These calculated values have been blurred a little, so none is exact

* beta-Ga2O3 (C2/m), Si occupying one Ga site and a single N atom replacing O on neighbouring sites: approximate HSE06 (remark: the host may rearrange around N_O–Si_Ga(+6); N_O–Si_Ga(+6) may not be converged) pair binding energy (N_O(+4) + Si_Ga(+1) + h⁺ → N_O–Si_Ga(+6)) -1.11 eV
* α-Al2O3, V_Al vacancy beside germanium substituting for aluminum: approximate HSE06 (remark: Ge_Al–v_Al(+2) can rearrange into a lower defect; the host may rearrange around Ge_Al–v_Al(+2); Ge_Al–v_Al can rearrange into a lower defect; the host may rearrange around v_Al(+1); v_Al can rearrange into a lower defect) energy lowering upon pairing, Ge_Al(+1) + v_Al(+1) → Ge_Al–v_Al(+2) 0.23 eV
* 4H-SiC, F substituting for C next to substitutional Ge on the Si site: approximate HSE06 transition level above valence band (+3/+1) 0.8 eV
* wurtzite GaN (P63mc), C atom occupying a Ga site paired with Mg substituting for Ga: approximate HSE06 charge-neutral pair binding energy 3.8 eV
* h-BN (P63/mmc), O on N's site: approximate HSE06 (0/-1) level measured from the valence band maximum 5.16 eV
* ZrO2 (P21/c), Ru migration by the interstitial mechanism, monoclinic, charge +1, unpaired electrons: 1: approximate HSE06 migration energy (within the (1 0 0) plane) 3.29 eV
* rhombohedral perovskite LaAlO3, Hf_Al-Hf_Al complex: approximate HSE06 (remark: the host may rearrange around Hf_Al–Hf_Al(0)) (+2/0) level measured from the valence band maximum 4.89 eV
* GaAs (F-43m), Al migration by the interstitial mechanism, zinc-blende, charge +3: approximate r2SCAN migration enthalpy (in all three dimensions) 0.96 eV
* wurtzite AlN, Be substituting Al and migrating via a Al vacancy, q = -4: approximate r2SCAN (remark: The guest and the vacancy have formal charges of one sign, so they may repel, and be kept together only by the definition) migration barrier (within the (0 0 1) plane) 2.31 eV
* Si, -1 state of vacancy-assisted Al on Si sites (with V_Si), diamond-cubic: approximate HSE06 (remark: In r2SCAN, at the lowest form, the triplet lies only +0.06 eV from the closed shell before it relaxes, and it has a path only in the smaller cell) rate-limiting migration barrier (in all three dimensions) 1.42 eV
* rutile SnO2 (P42/mnm), Nb on Sn's site next to Zn on Sn's site: approximate HSE06 +1/0 ionization level above the VBM 0.75 eV
* polar orthorhombic HfO2 (Pca21), complex of Si substituting for Hf and Y on the Hf site: approximate HSE06 complex binding energy for total charge -3 -0.31 eV
* HfZrO4 (Pc), 1NN complex of Al on the Zr sublattice with Si substituting for Hf, an ordered alloy: approximate HSE06 binding energy (positive if they attract) (between neutral defects) 0.31 eV
* TaN (P-6m2), C migration by the interstitial mechanism, WC-type: approximate r2SCAN migration barrier (in all three dimensions) 2.78 eV
* germanium, Bi_Ge-In_Ge pair: approximate HSE06 binding energy (positive if they attract) (between neutral defects) 0.93 eV
* C (Fd-3m), single Ge atom replacing C in the first coordination shell of the H_i defect: approximate HSE06 binding energy (positive if they attract) (Ge_C(0) + H_i(-1) → Ge_C–H_i(-1)) -0.39 eV
* ZnSe (F-43m), Ag_int [+1], zinc-blende: approximate r2SCAN migration energy (in all three dimensions) 0.16 eV
* Y2O3 (Ia-3), interstitial Ti diffusion, bixbyite, charge +4: approximate r2SCAN (remark: r2SCAN's barrier changed by -0.51 eV from the smaller supercell to the larger, so it may not be converged in the cell's size) energy barrier for diffusion (excluding formation) (in all three dimensions) 1.3 eV
* bixbyite In2O3 (Ia-3), first-neighbour pair formed by Mg substituting for In and a vacancy left by a missing In atom: approximate HSE06 (remark: Mg_In–v_In(-4) may not be converged) fixed-charge binding energy for Mg_In(-1) + v_In(-3) → Mg_In–v_In(-4) -1.32 eV
* 2H-WSe2 (P63/mmc), vacant tungsten site beside tantalum replacing a tungsten atom: approximate HSE06 binding energy with pair and constituents neutral 0.18 eV
* sinoite (Si2N2O), complex of Al on the Si sublattice and one Al atom in place of a host Si atom at nearest-neighbour separation: approximate HSE06 stabilization energy of the pair in Al_Si(0) + Al_Si(0) → Al_Si–Al_Si(0) 0.39 eV